compound  symmetry  system  functional  remark  result
junction between β-(AlxGa1−x)2O3 (x = 0.625) and β-(AlxGa1−x)2O3 (x = 0.75) grown on β-Al0.5In0.25Ga1.25O3(010)  -  -  an ML model of a dielectric-dependent hybrid + SOC  this method failed a lab check  electron barrier from the first layer into the second 0.17 eV
Ni9MnO10  C2/m  -  ML-r2SCAN+U  -  hole mass 3.07 m_e
olivine Mn2GeS4  -  -  ML-r2SCAN and HSE06  -  static dielectric constant 11.4
In2ZnRbAs3  P42/mmc  -  ML-r2SCAN+rVV10  -  bulk modulus 39.6 GPa
InPdY4 (210)  F-43m  -  ML-BEEF-vdW, on RPBE's structures  -  adsorption energy of H by BEEF-vdW -1.00 eV
melt-quenched amorphous germanium-sulfur (11 at.% Ge and 89 at.% S)  -  -  ML-HSE06  a learned potential made the glass  estimated gap without tail states 3.25 eV
TiFeGe2  P4/nmm  (102) surface  an ML model of the study of adsorption in HSE06+D4 (starting from r2SCAN's structures)  -  adsorption energy of F by HSE06+D4 -1.72 eV
MgY2Se4 spinel  -  Mg-site Al (AlMg)  ML-HSE06  further charges may be stable  transition level above valence band (+1/0) 2.17 eV
MgSr3Sb2O9 (0001)  P63/mmc  from the bulk band edges  ML-r2SCAN  -  ionization potential 4.79 eV
junction between GaN and MgxZn1−xO (x = 0.375) grown on In0.3125Ga0.6875N(0001)  -  -  ML-HSE06 + SOC  this method failed a lab check  electron barrier from the first layer into the second 0.24 eV
amorphous Si55B34As11 oxide  -  -  ML-r2SCAN+rVV10  a learned potential made the glass  Young's modulus 44.5 GPa
InPC2  I-42d  In-site Cr (CrIn)  an ML model of the study of a defect (r2SCAN+rVV10, against HSE06's band edges, with one trapped carrier's self-interaction removed)  further charges may be stable  defect's formation energy in mid-gap, under the growth that favours it 1.41 eV
V8GeC4 (312)  I4/m  -  ML-r2SCAN  -  work function 3.87 eV
melt-quenched amorphous germanium-antimony-sulfur (18 at.% Ge, 6 at.% Sb and 76 at.% S)  -  -  ML-HSE06  a learned potential made the glass  estimated gap without tail states 2.92 eV
melt-quenched amorphous bismuth-tellurium-selenium (53 at.% Bi, 10 at.% Te and 37 at.% Se)  -  -  ML-r2SCAN  a learned potential made the glass  static dielectric constant 35.7
MgNa2Br4  Cmmm  -  ML-HSE06  -  estimated band gap 5.43 eV
Pb3BiCu4Sr2  P-4m2  -  ML-r2SCAN  -  bulk modulus 58 GPa
AlGa2Zn9  P4/mmm  neutral vacancy on the Zn sublattice (VZn), Zn-rich limit  ML-r2SCAN  -  formation energy -0.08 eV
ordered Al0.75Ga0.25  Pm-3m  -  ML-r2SCAN, from the Fermi surface  -  mean plasma frequency 9.91 eV
SnBr2  Ibam  temperature: 300  ML-r2SCAN+rVV10  -  mean lattice thermal conductivity with one isotope of each element at 300 K by the Boltzmann equation in r2SCAN 0.51 W/(m K)
melt-quenched amorphous Ga-Sr-Al-O (cation ratio Ga:Sr:Al = 63:19:18)  -  -  an ML model of a learned potential  -  density 4.02 g/cm³
cubic MgS(100) on top of cubic AlP(110)  -  -  ML-r2SCAN+rVV10  this method failed a lab check  work of separation 0.62 J/m²
Cu2SiS3  Cc  Si-site Sn (SnSi)  ML-HSE06  further charges may be stable  transition level above valence band (+1/0) 0.02 eV
Sn3TlAl3KF23  P-31c  -  ML-HSE06  -  estimated band gap 6.31 eV